# Values estimated by a neural network for possibly hypothetical materials

When the neutral V_Ni defect in BNiH4 [I41/a] (Ni-rich growth conditions) is calculated with ML-r2SCAN, the formation enthalpy is 0.58 eV.
We ran ML-r2SCAN+rVV10 on ZrP2O6Cl2(10-11) [P-3m1] and found that its E_vac − E_VBM is 8.09 eV.
When a bilayer of PbGa2S4 is calculated with ML-r2SCAN+rVV10 (remark: this method failed a lab check), the separation energy per unit area is 0.360 J/m².
We ran ML-r2SCAN on Sb deposited on a-ZrO2 (remark: a learned potential made the glass) and found that its ideal work of separation with unrelaxed surfaces is 0.25 J/m².
We ran ML-r2SCAN+rVV10 on cubic TiC (100) on top of fcc Au (110), fit 2 (remark: this method failed a lab check) and found that its work of separation per unit area is 1.93 J/m².
We ran ML-r2SCAN+rVV10 on Eu2SrAsBr3 [P4/mmm] and found that its estimated electronic band gap is 0.08 eV.
We ran ML-r2SCAN+U+rVV10 on V8Ge3I2Br2F18 [P1] and found that its electron effective mass m* is 6.3 m_e.
We ran ML-r2SCAN with HSE06's shift on a-(Nb2O5)0.695(Al2O3)0.21(HfO2)0.095 (remark: a learned potential made the glass; this method failed a lab check) and found that its estimated Tauc gap energy ET is 4.26 eV.
When RuMnV2(100) [P4/mmm] is calculated with ML-r2SCAN, the electron work function is 3.72 eV.
We ran ML-r2SCAN on Sc2GeSe4 [R-3m] and found that its mh is 0.71 m_e.
When Sc3Zr deposited on a-HfO2 is calculated with ML-r2SCAN (remark: a learned potential made the glass), the ideal work of separation with unrelaxed surfaces is 4.23 J/m².
When a neutral S vacancy in In7Bi4Pb6Se10S12 [P2/m] (S-rich) is calculated with ML-HSE06+D3, the formation enthalpy is 1.31 eV.
When Pd2Nb5(001) [I4/mmm] is calculated with ML-r2SCAN, the electron work function is 4.52 eV.
When Mg5TiSi [P4/mmm] is calculated with ML-r2SCAN, the ΔHf is 0.00 eV atom⁻¹.
When ZnS0.4375Te0.5625/In0.3125Ga0.6875As on In0.375Ga0.625As(001) is calculated with ML-HSE06+SOC (remark: this method failed a lab check), the conduction-band edge of the second layer above that of the first layer is -0.88 eV.
When VBrO4 [Pnma] is calculated with ML-HSE06, the estimated electronic band gap is 2.98 eV.
When Cd2CaTe3(110) [Cc] is calculated with ML-r2SCAN, the specific surface energy is 0.27 J/m².
When ZnPd5 [P4/mmm] is calculated with ML-r2SCAN, the K0 is 178 GPa.
We ran ML-r2SCAN on Ba3Au2Te [P-3m1] and found that its K0 is 31.4 GPa.
We ran ML-r2SCAN on Zn3Ag4Mg2(100) [C2/m] and found that its electron work function is 4.13 eV.
We ran ML-HSE06 on La2Ni6Ag6SbAu4 [P1] and found that its estimated electronic band gap is 0.00 eV.
When 4H-SiC covered by a-Al0.8P0.2O1.7 is calculated with ML-r2SCAN with hybrid band edges (remark: a learned potential made the glass; this method failed a lab check), the conduction band offset (insulator relative to the semiconductor) is 1.73 eV.
When BAsO4 [I-4] is calculated with ML-HSE06, the estimated electronic band gap is 6.96 eV.
We ran ML-r2SCAN on BaPd5Al2 [Immm] and found that its free-carrier plasma frequency is 4.24 eV.